Estimates, from a fitted model

# ML-estimated band gap [electron-volts]; ML-estimated formation enthalpy [eV/atom]; ML-estimated volume per atom [Å³ per atom]; ML-estimated modulus of compression [gigapascals]; ML-estimated Debye temperature Θ_D [kelvins]
CuIn₀.₉Ga₀.₁S₂ = 1.54, -0.63, 21, 68, 280
K0.1Na1.9MgGe2O6 = 4.83, -2.25, 13.1, 70, 447
K₄Na₂SrAl₂I₁₄ = 3.94, -1.43, 41, 12.2, 120
KB3As2S10 = 2.75, -0.51, 22, 16.0, 233
Ba₀.₈₅Fe₀.₁₅Ag₂SnSe₄ = 1.35, -0.76, 27, 35.9, 159
Li₂Mn₂Si₄BrN₇ = 3.69, -1.19, 12.4, 120, 589
TlAs₀.₈Bi₀.₂Se₂ = 0.86, -0.27, 28, 27.4, 154
Tm₂CoPtO₆ = 1.95, -2.49, 11.4, 196, 368
BFSe = 3.53, -1.37, 20, 11.2, 172
Se₀.₉₆S₀.₀₄ = 1.92, 0.03, 28, 14.6, 149
Pb₂Rh₄O₉F₂ = 0.95, -1.16, 12.2, 141, 309
Cu₀.₄₂Bi₂Se₂.₁B₀.₉ = 0.52, -0.16, 25, 48.7, 165
Ba₂SnTe₂S₁.₈O₀.₂ = 1.35, -1.52, 33, 29.4, 167
RbLa₂NbO₆ = 4.28, -3.25, 16.4, 80, 327
Ba1.2Ca0.8CdTeO6 = 3.63, -2.27, 14.0, 123, 391
Cs2Sn0.97Ga0.02I5.98 = 1.24, -1.06, 44, 10.4, 98.0
Ga₂S₂Se = 2.77, -0.95, 23, 41.9, 273
LiAl₀.₀₇Nd₀.₉₃Te₂ = 1.48, -1.45, 29, 36.2, 201
Zn₀.₈₆Ga₀.₁P₀.₁₄S₀.₉ = 2.77, -0.94, 19.9, 72, 341
CdGaO(BO₃) = 3.93, -2.19, 11.1, 130, 423
PbPrCuS₃ = 1.65, -1.24, 22, 52, 237
CsNbCr₂SbS₉ = 1.12, -0.85, 24, 30.1, 235
Lu₄GaSbO₉ = 4.00, -3.17, 13.4, 135, 363
Ba5OSe4 = 3.11, -2.41, 33, 42.9, 190
AlSb0.68As0.32 = 1.65, -0.36, 27, 62, 321
RbSn₂P₃ = 1.31, -0.32, 28, 34.7, 244
Ca₂Ge₀.₅Si₀.₅ = 1.14, -0.63, 28, 39.7, 335
Al0.0005In0.01Ga0.0095Sn1.01S = 1.11, -0.51, 25, 33.3, 220
Nb₂Tl₄S₁₀.₉₂Se₀.₀₈ = 1.76, -0.56, 26, 22.6, 164
SrZnGeSe₄ = 2.45, -1.06, 27, 35.4, 222
NaYb(AsS3)2 = 1.66, -0.85, 23, 29.8, 227
PrFe₀.₉₅Sb₀.₀₅O₃ = 2.10, -2.81, 12.0, 174, 465